Machine-learning estimates, not calculations

monoclinic HfO2, Y_Hf substitutional defect in the first coordination shell of S substituting for O by ML-estimated HSE06 -> binding energy of the pair in charge state +3 1.22 eV